Surrogate-model predictions

According to surrogate HSE06, a boron–germanium defect pair (B(Zr)–Ge(Zr)) in monoclinic ZrO2 in P2_1/c has a binding energy Eb (positive if bound) for neutral pair from neutral constituents of 0.59 eV.

At the ML-estimated HSE06 level, a manganese–phosphorus defect pair (Mn(Al)–P(N)) in AlN shows a binding energy Eb (positive if bound) for Mn(Al)^+1 + P(N)^+1 ⇌ (Mn(Al)-P(N))^+2 of 1.18 eV.

At the estimated HSE06 level, W on Al's site next to interstitial Be in alpha-Al2O3 in R-3c shows a binding energy Eb (positive if bound) for W(Al)^-3 + Be(i)^0 ⇌ (W(Al)-Be(i))^-3 of 1.89 eV.

According to surrogate HSE06, a tantalum–tellurium defect pair (Ta(Hf)–Te(O)) in monoclinic HfO2 in P2_1/c has a binding energy Eb (positive if bound) for Ta(Hf)^0 + Te(O)^0 ⇌ (Ta(Hf)-Te(O))^0 of 0.58 eV.

According to ML-HSE06, a magnesium–iron defect pair (Mg(Si)–Fe(i)) in 4H-SiC has a binding energy Eb (positive if bound) for Mg(Si)^0 + Fe(i)^+2 ⇌ (Mg(Si)-Fe(i))^+2 of 1.48 eV.

According to ML-predicted HSE06, a beryllium–gallium defect pair (Be(Ga)–Ga(i)) in GaN has a binding energy Eb (positive if bound) for Fermi level in the middle of the gap of 4.18 eV.

At the surrogate HSE06 level, a silicon–tantalum defect pair (Si(N)–Ta(B)) in BN in F-43m shows a binding energy Eb (positive if bound) for Si(N)^0 + Ta(B)^+2 ⇌ (Si(N)-Ta(B))^+2 of 0.98 eV.

According to ML-HSE06, a scandium–tantalum defect pair (Sc(In)–Ta(In)) in InGaZnO4 in P2/m (ordered mixed crystal) has a binding energy Eb (positive if bound) for Fermi level at the valence band maximum of 0.14 eV.

At the estimated HSE06 level, a niobium–tellurium defect pair (Nb(Ga)–Te(O)) in beta-Ga2O3 in C2/m shows a binding energy Eb (positive if bound) for neutral pair from neutral constituents of 0.25 eV.